Learned estimates of DFT results for known or invented materials

ML-r²SCAN run on ScAlSe3 (scandium aluminum selenide) (C2/m) finished: net magnetic moment = 0.000 μB per atom
ML-r²SCAN run on CaPo3Cl2 (P6/mmm) finished: reflectance (633 nm) = 69.1 %
ML-r²SCAN+rVV10 with HSE06 band edges run on KI(100) on an InP(110) substrate finished: conduction offset (film less substrate) = 1.89 eV
ML-r²SCAN run on Bi4Sn4O11 (P1) finished: vibrational free energy (600 K) = -108 meV/atom